Estimates for ideal, clean interfaces

- trigonal GaPO4(0001) on hexagonal MoTe2(0001): ML-predicted r2SCAN+rVV10 work of separation 0.34 J m-2
- body-centered cubic K(100) on orthorhombic LaRh(001): ML-predicted r2SCAN+rVV10 work of separation 0.61 J m-2
- Pm-3m ScPt3(110) on Immm LiC(011): ML-predicted r2SCAN+rVV10 (remark: this method failed a lab check: work of separation) work of separation 2.28 J m-2
- B32 LiGa(111) on face-centered cubic Pt(111): ML-predicted r2SCAN+rVV10 work of separation 2.73 J m-2
- B2 LiTl(100) on CsCl-type HoRh(111): ML-predicted r2SCAN+rVV10 work of separation 2.22 J m-2
- Pnma IrGe(001) on Pnma Ir3Si4(100): ML-predicted r2SCAN+rVV10 work of separation 3.81 J m-2
- hexagonal Si3N4(10-10) on rhombohedral NaHoS2(10-14): ML-predicted r2SCAN+rVV10 work of separation 1.39 J m-2
- tetragonal Sn(110) on rhombohedral GeSb2Te4(0001): ML-predicted r2SCAN+rVV10 (remark: this method failed a lab check: work of separation) work of separation 0.42 J m-2
- hexagonal BN(0001) on cubic LiI(111): ML-predicted r2SCAN+rVV10 work of separation 0.27 J m-2
- I41/a AgTcO4(112) on R-3m RbDyO2(10-14): ML-predicted r2SCAN+rVV10 work of separation 0.9 J m-2
- cubic ZnSe(110) on tetragonal Cu2CdGeSe4(001): ML-predicted r2SCAN+rVV10 work of separation 0.34 J m-2
- tetragonal AgLaOS(001) on cubic CsPbCl3(100): ML-predicted r2SCAN+rVV10 work of separation 0.85 J m-2